Surrogate-model predictions for possibly hypothetical materials

Task: estimate the ML-r2SCAN+rVV10 result for ThHSeI (R3m).
Answer: highest longitudinal phonon frequency at gamma 1107 cm-1

Task: estimate the ML-r2SCAN+rVV10 result for Tl2S3 (P-3c1).
Answer: Poisson ratio 0.392

Task: estimate the ML-r2SCAN+rVV10 result for PbNbO3F (P21/c).
Answer: predicted least direct gap with spin-orbit coupling 3.29 eV

Q: What does ML-r2SCAN+U give for AlCrV2O8 (C2/m)?
A: The elastic constant (C44) is 75.1 GPa.